# ML estimates for materials that may not exist (not first-principles results)

ML-r²SCAN+rVV10 with HSE06 band edges gives the Mg_In defect in monoclinic NaZnInTe₃ (space group Cm) (Δμ at the growth limit of lowest defect ΔHf) (remark: further charges may be stable) an E_form (EF at midgap) of 0.16 eV.
ML-r²SCAN with HSE06 band edges gives the N_O defect in Lu₃Ga₅O₁₂ garnet (Δμ at the growth limit of lowest defect ΔHf) (remark: further charges may be stable) an E_form (EF at midgap) of 2.55 eV.
ML-r²SCAN with HSE06 band edges predicts that the V_O defect in monoclinic SrCaMo₂O₈ (space group P2/m) (Δμ at the growth limit of lowest defect ΔHf) (remark: further charges may be stable) has an E_form (EF at midgap) of 0.44 eV.
ML-r²SCAN with HSE06 band edges gives O vacancy in SiO2 (space group P3221) (in the growth that favours it most) (remark: further charges may be stable) an E_form (EF at midgap) of 1.16 eV.
ML-r²SCAN+rVV10 with HSE06 band edges gives the Eu_Dy defect in rhombohedral KDySe₂ (space group R3̄m) (Δμ at the growth limit of lowest defect ΔHf) (remark: further charges may be stable) an E_form (EF at midgap) of 0.17 eV.
ML-r²SCAN+rVV10 with HSE06 band edges gives the Hf_Sc defect in orthorhombic scandium(III) telluride (Sc₂Te₃) (space group Fddd) (Δμ at the growth limit of lowest defect ΔHf) (remark: further charges may be stable) an E_form (EF at midgap) of -0.11 eV.
ML-r²SCAN with HSE06 band edges predicts that the Br_S defect in orthorhombic Mg₅Se₄S (space group Immm) (Δμ at the growth limit of lowest defect ΔHf) (remark: further charges may be stable) has an E_form (EF at midgap) of -0.67 eV.
ML-r²SCAN with HSE06 band edges predicts that the S_B defect in monoclinic Na₇GeB₃C₆ (space group C2/c) (Δμ at the growth limit of lowest defect ΔHf) (remark: further charges may be stable) has an E_form (EF at midgap) of 2.97 eV.
ML-r²SCAN with HSE06 band edges predicts that the Mn_Cd defect in cubic Cd₃MnSe₄ (space group P4̄3m) (Δμ at the growth limit of lowest defect ΔHf) (remark: further charges may be stable) has an E_form (EF at midgap) of -0.06 eV.
ML-r²SCAN with HSE06 band edges predicts that Li on Pb's site in Ag2HgPbS4 (space group I-4) (in the growth that favours it most) (remark: further charges may be stable) has an E_form (EF at midgap) of 1.34 eV.
ML-r²SCAN with HSE06 band edges gives Ir vacancy in Mg2IrO4 (space group Pna21) (in the growth that favours it most) (remark: further charges may be stable) an E_form (EF at midgap) of 2.30 eV.
ML-r²SCAN with HSE06 band edges gives the Li_O defect in monoclinic ZrGe₅PbN₂O₁₉ (space group Pm) (Δμ at the growth limit of lowest defect ΔHf) (remark: further charges may be stable) an E_form (EF at midgap) of 1.50 eV.
an ML model of the study of a defect (r²SCAN, against HSE06's band edges, with one trapped carrier's self-interaction removed) predicts that the Cd_Ag defect in rhombohedral NaAgCl₂ (space group R3̄m) (remark: further charges may be stable) has a defect formation energy E_f (EF at midgap, most favorable chemical potentials) of 0.66 eV.
ML-r²SCAN with HSE06 band edges gives Li on Mg's site in Mg2ZnS3 (space group Cc) (in the growth that favours it most) (remark: further charges may be stable) an E_form (EF at midgap) of 0.08 eV.
ML-r²SCAN with HSE06 band edges gives Ni on Cl's site in AgBiSCl2 (space group Cmcm) (in the growth that favours it most) (remark: further charges may be stable) an E_form (EF at midgap) of 1.37 eV.
ML-r²SCAN+rVV10 with HSE06 band edges gives the Sb_Ge defect in tetragonal cadmium germanium arsenide (CdGeAs₂) (space group I4̄2d) (Δμ at the growth limit of lowest defect ΔHf) (remark: further charges may be stable) an E_form (EF at midgap) of 0.51 eV.
an ML model of the study of a defect (r²SCAN+rVV10, against HSE06's band edges) predicts that the As_Se defect in monoclinic C₆H₄B₂N₂SeCl₆ (space group C2/c) (remark: further charges may be stable) has a defect formation energy E_f (EF at midgap, most favorable chemical potentials) of 1.67 eV.
an ML model of the study of a defect (r²SCAN, against HSE06's band edges, with one trapped carrier's self-interaction removed) predicts that Al on Ge's site in GeSiO4 (space group P3121) (remark: further charges may be stable) has a defect formation energy E_f (EF at midgap, most favorable chemical potentials) of 0.69 eV.
ML-r²SCAN with HSE06 band edges gives interstitial B in CsNbB2O6 (space group Pmn21) (in the growth that favours it most) (remark: further charges may be stable) an E_form (EF at midgap) of -1.01 eV.
ML-r²SCAN with HSE06 band edges predicts that the N_O defect in tetragonal calcium molybdate (CaMoO₄) (space group I4₁/a) (Δμ at the growth limit of lowest defect ΔHf) (remark: further charges may be stable) has an E_form (EF at midgap) of 2.59 eV.
ML-r²SCAN+rVV10 with HSE06 band edges gives the Se_Ra defect in orthorhombic RaSiTeSe₂ (space group Pnma) (Δμ at the growth limit of lowest defect ΔHf) (remark: further charges may be stable) an E_form (EF at midgap) of 1.28 eV.
ML-r²SCAN with HSE06 band edges gives Zn on Sn's site in SnTa2O6 (space group C2/c) (in the growth that favours it most) (remark: further charges may be stable) an E_form (EF at midgap) of 1.17 eV.
an ML model of the study of a defect (r²SCAN, against HSE06's band edges, with one trapped carrier's self-interaction removed) predicts that the As_O defect in monoclinic BiNb₂O₇ (space group Cc) (remark: further charges may be stable) has a defect formation energy E_f (EF at midgap, most favorable chemical potentials) of 3.38 eV.
ML-r²SCAN with HSE06 band edges gives the Hᵢ defect in orthorhombic SrVO₂(SeO₃)F (space group Pbca) (Δμ at the growth limit of lowest defect ΔHf) (remark: further charges may be stable) an E_form (EF at midgap) of 0.23 eV.